Properties predicted by machine learning for materials that may not exist (not first-principles results)

When NbW2Rh (space group Immm) is calculated with ML-r2SCAN, the free-carrier plasma frequency is 6.21 eV.
When LaHg3AsIr4 (space group P4/mmm) is calculated with ML-r2SCAN, the free-carrier plasma frequency is 3.77 eV.
When GaPd2Pt5 (space group I4/mmm) is calculated with ML-r2SCAN, the free-carrier plasma frequency is 4.49 eV.
We ran ML-r2SCAN on LaPd3Si2 (space group C2/m) and found that its free-carrier plasma frequency is 2.86 eV.
When La2ScPt9 (space group R-3m) is calculated with ML-r2SCAN, the free-carrier plasma frequency is 3.11 eV.
When Sc4YMo (space group P4/mmm) is calculated with ML-r2SCAN, the free-carrier plasma frequency is 2.50 eV.
We ran ML-r2SCAN on CaZrCu2 (space group P4/mmm) and found that its free-carrier plasma frequency is 3.94 eV.
When LaAlGaNi9GeIr (space group P4/nmm) is calculated with ML-r2SCAN, the free-carrier plasma frequency is 2.66 eV.